ML-r2SCAN+rVV10 with HSE06 band edges predicts that monolayer ZrNCl on ZrTe2 (remark: this method failed a lab check) has an n-type barrier height of 0.40 eV.
ML-r2SCAN+rVV10 with HSE06 band edges gives monolayer GaSe on VTe2 (remark: this method failed a lab check) an n-type barrier height of 1.42 eV.
ML-r2SCAN+rVV10 with HSE06 band edges predicts that 1L-ZrNCl in contact with Pd(111) (remark: this method failed a lab check) has an n-type barrier height of 0.27 eV.
ML-r2SCAN+rVV10 with HSE06 band edges gives 1L-PdSe2 in contact with Ti2CCl2 (remark: this method failed a lab check) an n-type barrier height of 1.02 eV.
ML-r2SCAN+rVV10 with HSE06 band edges gives monolayer PtSe2 on V(110) (remark: this method failed a lab check) an n-type barrier height of 1.48 eV.
ML-r2SCAN+rVV10 with HSE06 band edges gives 1L-TiS3 in contact with Cu(111) (remark: this method failed a lab check) an n-type barrier height of 0.19 eV.
ML-r2SCAN+rVV10 with HSE06 band edges gives 1L-BiOBr in contact with Ir(100) (remark: this method failed a lab check) an n-type barrier height of -0.27 eV.
ML-r2SCAN+rVV10 with HSE06 band edges predicts that 1L-TiS3 in contact with Ru(11-20) (remark: this method failed a lab check) has an n-type barrier height of 0.07 eV.